Estimates from a network trained on simulations for known or invented materials (not calculations).

[ML-r²SCAN+SOC] MgMnGa4Se8 [P-4]: spin splitting ΔE_VB = 0.65 meV